# Predictions of a model fitted to DFT for materials that may not exist (not simulated directly)

| formula | symmetry | system | functional | remark | result |
|---|---|---|---|---|---|
| Ca₂Ni₂Ge | C2/c | (001) face | ML-r2SCAN+rVV10 | - | surface energy σ 1.14 J/m^2 |
| BeCr₂Se₃S | Cm | - | ML-r2SCAN | without LO-TO splitting | highest optical phonon frequency at Γ 523 cm-1 |
| KTlW2O8 | Pmn21 | - | ML-r2SCAN | - | high-frequency dielectric constant 4.40 |
| Rb₂CdSiTe₂Se₂ | Fmm2 | vacant Te site, under the most favorable growth conditions for the defect | ML-r2SCAN+rVV10 with HSE06 band edges | further charges may be stable | formation energy ΔEf with the Fermi level at the center of the bandgap 1.30 eV |
| IrSn₂/CdS(0001) Schottky contact | - | - | ML-r2SCAN | - | γ_int 0.76 J/m^2 |
| Cu₃Ni₄ThO₁₂ | Im3̄ | - | ML-HSE06 | - | estimated bandgap 0.00 eV |
| LaSbO2Se | Cmcm | - | ML-r2SCAN0 | - | estimated bandgap 4.01 eV |
| amorphous Rh55Al27Zn18 oxide | - | - | ML-r2SCAN+rVV10 | a learned potential made the glass | E-modulus 110 GPa |
| ordered SnSe₀.₅S₀.₅ | P2₁/m | - | ML-r2SCAN+rVV10 | - | estimated bandgap 0.88 eV |
| amorphous hafnium gallium strontium oxide (Hf₀.₆Ga₀.₂₅Sr₀.₁₅O₁.₇₂₅) | - | - | ML-r2SCAN with HSE06's shift | a learned potential made the glass; this method failed a lab check | estimated E_Tauc 5.25 eV |
| amorphous Se-H-Co (29 at.% H and 10 at.% Co, balance Se, 2.355 g/cc) | - | - | ML-r2SCAN+rVV10 | a learned potential made the glass | formation energy E_f 0.05 eV/atom |
| LiTcO₄ | F4̄3m | (111) face, from the bulk band edges | ML-r2SCAN | - | VBM depth below vacuum 8.44 eV |
| Fm-3m ThN(100) on P42/nmc ZrO2(101) | - | - | ML-r2SCAN+rVV10 | this method failed a lab check | work of separation W_sep 1.66 J/m^2 |
| Pt(111) on top of Si-terminated A15-type Mo₃Si(110) | - | - | ML-r2SCAN+rVV10 | this method failed a lab check | work of separation W_sep 4.34 J/m^2 |
| amorphous magnesium silicon oxide (Mg₀.₈₂Si₀.₁₈O₁.₁₈) | - | - | ML-r2SCAN | a learned potential made the glass | energy of formation -2.85 eV/atom |
| amorphous magnesium aluminum silicon lanthanum oxide (Mg₀.₄₁Al₀.₃₃Si₀.₁₉La₀.₀₇O₁.₃₉) | - | - | ML-r2SCAN | a learned potential made the glass | estimated band gap including tail states 4.03 eV |
| Mn₃Sn₁₅Rh₅W₂ | C2/m | - | ML-PBEsol | - | electron-phonon resistivity at 300 K 140 micro-ohm cm |
| amorphous aluminum niobium titanium phosphorus oxide (Al₀.₃₇Nb₀.₂₉Ti₀.₂₇P₀.₀₇O₁.₉₉₅) | - | - | ML-r2SCAN | a learned potential made the glass | static relative permittivity εr 15.7 |
| Rb₂Na₁₄MgBe₇Si₈ | P1̄ | Al substitutional on Si | ML-r2SCAN with HSE06 band edges | further charges may be stable | ε(-/0) − Ev 0.40 eV |
| Li6MgTe4 | P42/nmc | - | ML-r2SCAN | - | isotopically pure average lattice thermal conductivity at 300 K (r2SCAN, BTE) 2.55 W/m-K |
| KSr₄(GaTe₃)₃ | Ama2 | - | ML-r2SCAN | without LO-TO splitting | highest optical phonon frequency at Γ 217 cm-1 |
| amorphous Te-Ge-Sb-As (9 at.% Ge, 7 at.% Sb and 6 at.% As, balance Te) | - | - | an ML model of a learned potential | - | mass density ρm 5.66 g cm⁻³ |
| FePt(001)/LaCuOSe(102) stack | - | - | ML-r2SCAN+rVV10 with HSE06 band edges | this method failed a lab check | n-type SBH 1.44 eV |
| Sr₄MgRe₂O₁₂ | R3̄m | - | ML-DD-r2SCANH with spin-orbit coupling | - | estimated bandgap 3.99 eV |